Rough figures, taken from calculations and perturbed at random.

What does approximate hybrid DFT (HSE06) give for the E_bind (Fermi energy at the conduction band edge, isolated defects minus complex) of C on Al's site next to C on Al's site in alpha-Al2O3 (R-3c) (remark: C_Al–C_Al(-6) may not be converged; the host may rearrange around C_Al(-3))? about 2.93 eV.
According to approximate DFT (r2SCAN), the minimum energy found with respect to the nearest pair for charge -1 and defect–defect distance 3.62 Å for a complex of a Be-on-Si substitution and a N-on-C substitution in 4H-SiC (P6₃mc) equals about 0.93 eV.
At the approximate hybrid DFT (HSE06) level, the [0 0 1] migration barrier for diffusion of interstitial Ge in β-Si₃N₄ (doubly positive) is 0.21 eV.
For a complex of an As-on-N substitution and an interstitial Be atom in wurtzite GaN (remark: the host may rearrange around As_N–Be_i(0)), the E_CBM - E(2+/0) at the approximate hybrid DFT (HSE06) level of theory is about 0.2 eV.
Entry for Te incorporated on Ge or Si sites at the boundary between the Si₀.₅Ge₀.₅ layer and the underlying Si(111) (1.95×10¹⁴ cm⁻²) (remark: the alloy is an ordered stand-in): approximate DFT (r2SCAN) energy at the Ge site in bulk Si₀.₅Ge₀.₅ relative to the main interface site = about 0.1 eV.
For Mg on Si's site next to Ti on Si's site in 4H-SiC (P63mc), the approximate hybrid DFT (HSE06) E_bind (neutral pair from neutral constituents, isolated defects minus complex) is 0.55 eV.
